{"compound": "Gd2Si2O7", "space_group": "C2/m", "method": "ML-DFT-HSE06", "static dielectric constant κ": 9.6}
{"compound": "CuYSnS3", "space_group": "#121", "method": "ML-DFT-r2SCAN", "static dielectric constant κ": 47.3}
{"compound": "C17H22O5S", "space_group": "P1", "method": "ML-DFT-r2SCAN", "static dielectric constant κ": 3.67}
{"compound": "SiN2", "space_group": "I-4m2", "method": "ML-DFT-PBEsol", "static dielectric constant κ": 8.6}
{"compound": "MnH2Se2O8", "space_group": "#14", "method": "ML-r2SCAN+U and HSE06", "static dielectric constant κ": 5.92}
{"compound": "CuGa6TlTeS8", "space_group": "#1", "method": "ML-r2SCAN and r2SCAN+rVV10", "static dielectric constant κ": 13.7}
{"compound": "Bi4V2W2O17", "space_group": "C2/c", "method": "ML-r2SCAN+U, with HSE06's ε∞", "static dielectric constant κ": 33.0}
{"compound": "CuCs2Cl4", "space_group": "#64", "method": "ML-r2SCAN+rVV10 and HSE06", "static dielectric constant κ": 5.98}